Estimates, from a fitted model

For each compound: ML-estimated bandgap [eV]; ML-estimated atomic volume [Å³]
As<sub>5</sub>Cd<sub>2</sub>Al<sub>5</sub>O: 1.59 21.5
Cs<sub>2</sub>CuCl<sub>2.7</sub>Br<sub>1.3</sub>: 1.95 33.1
CsW<sub>3</sub>O<sub>2.25</sub>S<sub>6.75</sub>: 1.53 23.0
InBiBr6: 2.59 33.5
Na<sub>2</sub>HgS<sub>2</sub>: 2.53 23.7
trigonal ZrSe<sub>0.6</sub>S<sub>1.4</sub> (No. 164): 1.53 23.4
LaTlSe<sub>2</sub>: 1.88 31.3
CsAs<sub>3</sub>Ir<sub>2</sub>O<sub>12</sub>: 1.45 14.62
Ba2BiAsO6: 3.02 17.03
RbNbGa<sub>1.2</sub>B<sub>0.8</sub>O<sub>6</sub>: 3.80 13.63
Si<sub>3</sub>Bi<sub>2</sub>S<sub>9</sub>: 1.91 23.6
YInF<sub>6</sub>: 7.68 16.96
Sr<sub>2</sub>P<sub>2</sub>S<sub>3</sub>O<sub>2</sub>: 3.15 21.3
Ba<sub>2</sub>Zn<sub>5</sub>In<sub>2</sub>S<sub>10</sub>: 2.98 23.0
Tl<sub>3</sub>CaSb<sub>3</sub>S<sub>7</sub>: 1.53 26.3
Mo<sub>6</sub>Pb<sub>0.97</sub>Sn<sub>0.03</sub>I<sub>14</sub>: 1.55 35.8